Machine-learning estimates for possibly hypothetical materials (not calculations):

| crystal | symmetry | case | method | remark | result |
|---|---|---|---|---|---|
| PbSnO₃/La₀.₅Bi₀.₅GaO₃ heterostructure on a (001) K₀.₅Ag₀.₅TaO₃ substrate | - | - | an ML model of a dielectric-dependent hybrid with spin–orbit coupling | this method failed a lab check | ΔE_c (La₀.₅Bi₀.₅GaO₃ relative to PbSnO₃) 1.07 eV |
| a-SiO₂/a-HfO₂ (oxide layer: 75% Ge + 25% Li) | - | - | ML-DFT-r2SCAN | a learned potential made the glass; this method failed a lab check; the HfO2 is largely crystalline | shift in threshold voltage -0.387 V |
| Ti₁₂AlB | P3m1 | (112̄0)-oriented surface | ML-DFT-r2SCAN | - | workfunction 3.57 eV |
| a-(SiO₂)₀.₇₁₁(B₂O₃)₀.₁₁₁(CaO)₀.₁₇₈ | - | - | ML-r2SCAN+rVV10 | a learned potential made the glass | formation energy E_f -2.95 eV per atom |
| YReSi | P63/mmc | (0001) surface | ML-DFT-r2SCAN | - | workfunction 2.48 eV |
| Ta₄Rh₉Pt₇ | Pmm2 | (100)-oriented surface | ML-DFT-r2SCAN | - | workfunction 5.04 eV |
| amorphous As41Ge26Se26Te7 | - | - | an ML model of a learned potential | - | density ρ 4.64 g cm⁻³ |
| a-(P₂O₅)₀.₆₈(Ga₂O₃)₀.₁₇(Al₂O₃)₀.₁₅ | - | - | ML-r2SCAN+rVV10 | a learned potential made the glass | Young's modulus (Y) 57 GPa |